Machine-learning estimates, not calculations

estimated HSE06 gives a complex of interstitial Cr and Ba occupying one La site at nearest-neighbour separation in hexagonal La2O3 (remark: shallow levels aren't counted) a depth of the -2/-3 level below the CBM of 0.06 eV. ML-HSE06 predicts that a complex of the Ti-on-Ge substitution and the Ti_Ge substitutional defect at nearest-neighbour separation in α-quartz GeO2 [P3121] has a fixed-charge binding energy (q = +1) of 0.39 eV. ML-predicted r2SCAN gives As_O + V_O complex with charge -1 in polar orthorhombic HfO2 a migration barrier of 3.04 eV. estimated HSE06 gives the 1NN complex of a single Mg atom replacing W with Sn on the W sublattice in bulk 2H-WSe2 a complex binding energy for total charge -1 of 0.55 eV. ML-estimated r2SCAN predicts that Ru atom at an interstitial site, q = +1 in zinc-blende ZnSe has a hopping barrier for long-range diffusion of 0.6 eV. ML-estimated r2SCAN predicts that Co(C) diffusing via V(C) carrying total charge 0 in C [Fd-3m] (diamond-cubic) has a long-range migration barrier of 6.56 eV. estimated HSE06 gives an extra, interstitial H atom beside C in place of one O atom in wurtzite BeO a fixed-charge binding energy (q = +1) of 1.68 eV. surrogate HSE06 gives silver on the cerium site next to a zirconium atom occupying a cerium site in ceria (CeO2) [Fm-3m] (remark: shallow levels aren't counted) a transition level for 0/-1 relative to the VBM of 0.9 eV. ML-HSE06 predicts that As at an Al site next to a Sc atom occupying a La site in rhombohedral perovskite LaAlO3 has an energy gain upon As_Al(+2) + Sc_La(0) → As_Al–Sc_La(+2) of 0.2 eV. ML-estimated HSE06 predicts that the Si-on-N substitution with Ti substituting for Al as its nearest neighbour in wurtzite AlN has a binding energy (positive if they attract) (Si_N(+3) + Ti_Al(+1) → Si_N–Ti_Al(+4)) of -0.62 eV. ML-predicted HSE06 gives Mo substituting for In as a nearest neighbour of the Ag-on-In substitution in c-In2O3 a binding energy (positive if they attract) (between neutral defects) of 4.08 eV. surrogate HSE06 gives a nearest-neighbor pair of a Ge atom occupying an Al site and a Be_Al substitution in α-Al2O3 an energy gain upon Be_Al(0) + Ge_Al(+1) → Be_Al–Ge_Al(+1) of 0.24 eV. ML-r2SCAN predicts that the 0 state of Ti_Zn bound to a nearest-neighbour Zn vacancy in ZnO [P63mc] (wurtzite) has a migration barrier of 1.46 eV. estimated r2SCAN predicts that N migration by the vacancy mechanism in SiC [F-43m] (3C, on C's site, paired with a vacancy of C, charge 0) has a migration energy of 3.91 eV. estimated HSE06 gives the +4 state of interstitially diffusing Ti in Si3N4 (β-phase) a rate-limiting migration barrier of 0.54 eV. estimated HSE06 predicts that Ru_Si with a neighbouring V_Si in the 0 charge state in Si [Fd-3m] (diamond-cubic) has a migration energy of 1.81 eV. estimated DFT-HSE06 predicts that a pair made of a vanadium interstitial and a Sc atom occupying a Ga lattice site in monoclinic gallium oxide (remark: shallow levels aren't counted) has a transition level above valence band (+1/0) of 3.91 eV. estimated r2SCAN gives Si-site As with an adjacent Si vacancy in CoSi2 [Fm-3m] (fluorite-type) a rate-limiting migration barrier of 1.95 eV. ML-predicted HSE06 gives a complex of W on the Zr sublattice and Ge at a site normally held by Zr at nearest-neighbour separation in monoclinic ZrO2 a binding energy of the +1 complex of 0.25 eV. surrogate HSE06 predicts that the K_i-O_i complex in quartz (SiO2) [P3221] has an energy lowering upon pairing, K_i(+1) + O_i(-1) → K_i–O_i(0) of 1.7 eV. estimated HSE06 predicts that Ru(i)(0) in Y3Al5O12 [Ia-3d] (garnet) has a migration energy of 1.06 eV. surrogate HSE06 gives the nearest-neighbour pair of one Be atom in place of a host Zn atom and the Ag_Ga substitutional defect in crystalline InGaZnO4, with Ga and Zn ordered in rows (remark: shallow levels aren't counted) a +2/+1 level, VBM-referenced of 0.04 eV. ML-HSE06 gives Na substituting for Hf and a vacancy on the Hf sublattice on neighbouring sites in Hf0.5Zr0.5O2 in hafnia's polar orthorhombic form, with Hf and Zr in alternate (001) planes (remark: shallow levels aren't counted) a transition level below conduction band (-5/-7) of 2.98 eV. estimated r2SCAN gives Au migration by the vacancy mechanism in Ir [Fm-3m] (fcc, on Ir's site, paired with a vacancy of Ir) a long-range migration barrier of 2.51 eV.